Ca4Ta2Se9 (P-3c1); ML-HSE; high-frequency dielectric constant 6.9
CdZr4(AsO4)6 (P-1); ML-r²SCAN; clamped-ion permittivity ε∞ computed with the r2SCAN functional 3.2
RbTl2AuO2 (P31m); ML-HSE; high-frequency dielectric constant 5.4
InBi4As3Se3S5 (P-1); ML-HSE; high-frequency dielectric constant 12
platinum(IV) sulfide (C2/m); ML-B3LYP; high-frequency dielectric constant 11
P2Se2S (R-3m); ML-r²SCAN and r²SCAN+rVV10; high-frequency dielectric constant 26
potassium lutetium double molybdate (P-1); ML-HSE; high-frequency dielectric constant 3.4
ordered Al0.5Ga0.5As0.5P0.5 (R3m); ML-r²SCAN and r²SCAN+rVV10; high-frequency dielectric constant 9
K3NaCrNiF10 (I4/mmm); ML-HSE; high-frequency dielectric constant 2.2
Cs3Sc2AlF12 (P-1); ML-r²SCAN; high-frequency dielectric constant 2.2
zinc pyroarsenate (C2/m); ML-r²SCAN; clamped-ion permittivity ε∞ computed with the r2SCAN functional 3.5
FrAg2TaSe4 (I222); ML-r²SCAN; clamped-ion permittivity ε∞ computed with the r2SCAN functional 5.3
Sn6O11(OH)2 (C2/m); ML-HSE; high-frequency dielectric constant 3.6
La4Mg2Te3Mo3O21 (P21); ML-r²SCAN; high-frequency dielectric constant 4.3
ZnScO(AsO4) (C2/c); ML-HSE; high-frequency dielectric constant 3.4
Be26Si3P16 (C222); ML-HSE; high-frequency dielectric constant 10
Cs5TaO4F2 (Amm2); ML-r²SCAN; clamped-ion permittivity ε∞ computed with the r2SCAN functional 2.6
CsCe2Tl3Sb4S12 (C2); ML-r²SCAN; clamped-ion permittivity ε∞ computed with the r2SCAN functional 6.7
Sr(VO)2(PO4)2 (P2_1/c); ML-r²SCAN+U and HSE06; high-frequency dielectric constant 3.3
Ba3WO5Cl2 (Cmcm); ML-r²SCAN and HSE06; high-frequency dielectric constant 3.1
Ca4P2O9 (P1); ML-r²SCAN; high-frequency dielectric constant 2.8
Li2PbO3 (Cmc21); ML-r²SCAN; clamped-ion permittivity ε∞ computed with the r2SCAN functional 4.1
CaZn31HgMoSe17O22 (P2_1/c); ML-HSE; high-frequency dielectric constant 5.1
Na3Li2Cu3Ti4O12 (Cmcm); ML-r²SCAN+U; high-frequency dielectric constant 5.0